Learned estimates of DFT results for known or invented materials (not simulated directly):

1. a-Fe₄₈Al₂₅Co₂₀P₇: ML-r2SCAN (remark: a learned potential made the glass) density 6.5 g/cm³
2. NdCoAl₅ in #123: ML-r2SCAN plasma energy in r2SCAN 4.4 eV
3. YbB₆ in #221, (111) slab: ML-r2SCAN surface energy 1.9 J/m²
4. TaSi₃₁ in #8: ML-r2SCAN predicted band gap 0.1 eV
5. CaPbCu₂SnTe₄ in #1, (001) slab: ML-r²SCAN+rVV10 ionization potential 4.4 eV
6. P6₃/mmc WS₂(0001) on a P6₃/mmc AuSn(101̄0) substrate: ML-r²SCAN+rVV10 (remark: this method failed a lab check) work of separation 0.4 J/m²
7. Cmce P(010)/Pnma Sb₂Se₃(100) heterointerface: ML-r²SCAN+rVV10 with HSE06 band edges valence offset (film less substrate) 0.9 eV
8. bilayer SrAl2S4: ML-r²SCAN+rVV10 (remark: this method failed a lab check) work of separation 0.29 J/m²
9. LiMgCd₂HgBiS₆ in #3: ML-r²SCAN+rVV10 predicted band gap 1.4 eV
10. 4H-SiC(0001) contacted by Ta₃B₄: ML-r2SCAN interface energy 2.2 J/m²
11. SrScTiTaO₄Sb₂ in #1: ML-r2SCAN bulk modulus 81 GPa
12. AgZnSiO₂(BO₃) in #82: ML-r²SCANh static permittivity 5.8